## CrPtRh (Cmcm)
ML-r2SCAN results
largest spin moment within a sphere: 2.70 μB